At the ML-r2SCAN with hybrid band edges level, the amorphous Ho0.7Be0.3O1.35/Si3Ge interface (remark: a learned potential made the glass; this method failed a lab check; 4f levels left out) shows a conduction band lineup (Ho0.7Be0.3O1.35 measured from Si3Ge) of 2.20 eV.
At the ML-r2SCAN with hybrid band edges level, the amorphous Sc0.6Lu0.4O1.5/GaN interface (remark: a learned potential made the glass; this method failed a lab check) shows a conduction band lineup (Sc0.6Lu0.4O1.5 measured from GaN) of 1.63 eV.
According to ML-r2SCAN with hybrid band edges, amorphous Pr2Sn2O7 on GaN (remark: a learned potential made the glass; this method failed a lab check; 4f levels left out) has a conduction band lineup (Pr2Sn2O7 measured from GaN) of -0.05 eV.
According to ML-r2SCAN with hybrid band edges, the amorphous Al0.5Ga0.5O0.91N0.39/4H-SiC interface (remark: a learned potential made the glass; this method failed a lab check) has a conduction band lineup (Al0.5Ga0.5O0.91N0.39 measured from 4H-SiC) of -0.44 eV.
At the ML-r2SCAN with hybrid band edges level, amorphous Ta0.7B0.3O2.2 on monolayer MoS2 (remark: a learned potential made the glass; this method failed a lab check) shows a conduction band lineup (Ta0.7B0.3O2.2 measured from MoS2) of 1.20 eV.
At the ML-r2SCAN with hybrid band edges level, the amorphous Si0.8Tm0.2O1.9/InAs interface (remark: a learned potential made the glass; this method failed a lab check; 4f levels left out) shows a conduction band lineup (Si0.8Tm0.2O1.9 measured from InAs) of 4.70 eV.
According to ML-r2SCAN with hybrid band edges, amorphous Ti0.7In0.3O1.85 on monolayer MoTe2 (remark: a learned potential made the glass; this method failed a lab check) has a conduction band lineup (Ti0.7In0.3O1.85 measured from MoTe2) of 0.18 eV.
According to ML-r2SCAN with hybrid band edges, amorphous Lu0.8Sr0.2O1.4 on GaN (remark: a learned potential made the glass; this method failed a lab check) has a conduction band lineup (Lu0.8Sr0.2O1.4 measured from GaN) of 1.44 eV.
According to ML-r2SCAN with hybrid band edges, amorphous Ca0.6Sr0.4O1 on monolayer MoTe2 (remark: a learned potential made the glass; this method failed a lab check) has a conduction band lineup (Ca0.6Sr0.4O1 measured from MoTe2) of 2.54 eV.
At the ML-r2SCAN with hybrid band edges level, amorphous B0.8Hf0.2O1.6 on GaN (remark: a learned potential made the glass; this method failed a lab check) shows a conduction band lineup (B0.8Hf0.2O1.6 measured from GaN) of 3.85 eV.
According to ML-r2SCAN with hybrid band edges, the amorphous B0.7Si0.3O1.65/GaN interface (remark: a learned potential made the glass; this method failed a lab check) has a conduction band lineup (B0.7Si0.3O1.65 measured from GaN) of 4.58 eV.
At the ML-r2SCAN with hybrid band edges level, amorphous Zn0.6Ti0.4O1.4 on GaN (remark: a learned potential made the glass; this method failed a lab check) shows a conduction band lineup (Zn0.6Ti0.4O1.4 measured from GaN) of 0.93 eV.